Properties predicted by machine learning for real and hypothetical materials:

According to ML-HSE06+SOC, a GaAs0.375P0.625/AlAs0.9375P0.0625 heterostructure on a (110) GaAs substrate (remark: this method failed a lab check) has a valence-band edge of GaAs0.375P0.625 above that of AlAs0.9375P0.0625 of 0.41 eV. At the ML-r2SCAN+rVV10 level, R-3m BaGeF6(01-12) on Fm-3m Na2S(111) (remark: this method failed a lab check) shows an ideal work of separation of 0.33 J m-2. According to ML-DFT-r2SCAN, largely disordered RhNb on top of amorphous HfO2, interfacial oxygen 7 nm⁻² (remark: a learned potential made the glass) has an unrelaxed work of separation of 3.53 J m-2. At the ML-DFT-HSE06 level, the (0001) NaBeAsO4 surface (R3) (from the bulk band edges) shows an ionization potential of 7.39 eV. According to ML-r2SCAN+rVV10 with HSE06 band edges, the SbI3 (01-12)/Ba2ZnN2 (110) heterojunction has a valence-band edge of SbI3 above that of Ba2ZnN2 of -1.05 eV. According to ML-DFT-r2SCAN, crystalline CuRh on top of amorphous HfO2 (remark: a learned potential made the glass; this method failed a lab check) has an eWF of 4.80 eV. According to ML-DFT-r2SCAN, FePtSi (iron platinum silicide) (Pc) has a shear modulus G of 62 GPa. At the ML-DFT-r2SCAN level, the (010) C8H20S2Si2 surface (P-1) shows a surface energy per unit area of 0.03 J m-2. At the ML-DFT-HSE06 level, a (110) slab of KNaLiP7 (potassium sodium lithium phosphide) (P212121) (from the bulk band edges) shows an ionization potential of 4.77 eV. At the ML-DFT-HSE06 level, an indium substitutional on tin (InSn) in ZnSnSbAs (Cc) (remark: further charges may be stable) shows a (+1/0) CTL above the VBM of 0.01 eV. According to ML-r2SCAN+rVV10, a RbNdSe2 (0001)/B2O3 (10-11) stack, lattice match 2 (remark: this method failed a lab check) has an ideal work of separation of 0.14 J m-2. According to ML-DFT-r2SCAN, VTi on top of amorphous SiO2 (remark: a learned potential made the glass; this method failed a lab check) has an eWF of 3.79 eV.